Estimates, from a fitted model

Columns: ML-estimated bandgap [electron-volts]; ML-estimated formation enthalpy [eV/at.]; ML-estimated static dielectric constant; ML-estimated Debye temperature [K]
CsAg$_3$Te$_2$, 0.87, -0.47, 12.8, 130
K0.04Cs0.96PbI3, 1.85, -1.1, 17.9, 100
TaCaS$_2$N, 1.44, -1.6, 43.1, 330
La$_2$KO$_3$H, 4.31, -2.8, 20.1, 330
EuLa$_2$Se$_4$, 1.44, -2.3, 18.9, 220
K3Nb2AsS0.4Se10.6, 1.51, -0.80, 11.5, 180
As$_2$C$_{19}$O$_9$F$_{10}$, 2.96, -0.75, 3.71, 220
MoBa$_2$O$_5$, 3.48, -2.8, 16.6, 310
Sr$_2$AsP$_3$ (space group P6$_3$mc, #186), 1.27, -0.9, 15.5, 300
Tl$_4$AlS$_{2.85}$O$_{0.15}$, 1.46, -0.58, 29.3, 120
RhLiS$_2$, 1.09, -0.9, 15.5, 370
Sr$_2$As$_4$Te$_3$O$_{18}$, 4.05, -1.7, 11.9, 320
Ge1.92Na2Hf0.08Se5, 2.33, -0.72, 9.7, 180
Al$_{0.04}$In$_{0.96}$N, 1.05, -0.14, 12.6, 390
Sr6Dy4H5O16Cl5, 4.87, -2.7, 10.9, 300
CsNa$_{7.68}$Rb$_{0.32}$B$_{21}$O$_{36}$, 4.79, -2.6, 5.3, 450